Estimated by a model fitted to DFT

crystal & symmetry & system & theory & result \\
\hline
alpha-aluminium oxide & - & complex of a lithium-for-aluminum substitution and a tellurium-for-oxygen substitution (Li$_{\mathrm{Al}}$–Te$_{\mathrm{O}}$) & ML-HSE06 & E$_{b}$ (positive = bound) for (Li$_{\mathrm{Al}}$–Te$_{\mathrm{O}}$)$^{-1}$ from Li$_{\mathrm{Al}}^{-2}$ + Te$_{\mathrm{O}}^{+1}$ 1.96 eV \\
beta-Ga2O3 & C2/m & Li on Ga's site next to a vacancy of Ga & surrogate HSE06 & E$_{b}$ (positive = bound) for Fermi level at the host's own trapped hole's level 0.91 eV \\
h-BN & P63/mmc & Fe on B's site next to interstitial Co & surrogate HSE06 & E$_{b}$ (positive = bound) for p-type limit, E$_{F}$ = E$_{v}$ 0.37 eV \\
MgO & Fm-3m & Al on Mg's site next to interstitial C & ML-HSE06 & E$_{b}$ (positive = bound) for E$_{F}$ = E$_{v}$ + E$_{g}$/2 0.27 eV \\
zincblende SiGe & - & complex of a palladium-for-silicon substitution and nitrogen at an interstitial site (Pd$_{\mathrm{Si}}$–N$_{\mathrm{i}}$), alloy in an ordered configuration & estimated HSE06 & E$_{b}$ (positive = bound) for p-type limit, E$_{F}$ = E$_{v}$ 0.51 eV \\
diamond cubic elemental silicon & - & complex of iron at an interstitial site and manganese at an interstitial site (Fe$_{\mathrm{i}}$–Mn$_{\mathrm{i}}$) & estimated HSE06 & E$_{b}$ (positive = bound) for neutral pair from neutral constituents 0.57 eV \\
tetragonal strontium titanium oxide & I4/mcm, tetragonal & complex of an arsenic-for-titanium substitution and a zinc-for-strontium substitution (As$_{\mathrm{Ti}}$–Zn$_{\mathrm{Sr}}$) & estimated HSE06 & E$_{b}$ (positive = bound) for neutral pair from neutral constituents 0.13 eV \\
wurtzite gallium(III) nitride & P6$_{3}$mc, hexagonal & complex of a sodium-for-gallium substitution and a zinc-for-gallium substitution (Na$_{\mathrm{Ga}}$–Zn$_{\mathrm{Ga}}$) & ML-predicted HSE06 & E$_{b}$ (positive = bound) for (Na$_{\mathrm{Ga}}$–Zn$_{\mathrm{Ga}}$)$^{+1}$ from Na$_{\mathrm{Ga}}^{+1}$ + Zn$_{\mathrm{Ga}}^{0}$ 1.07 eV \\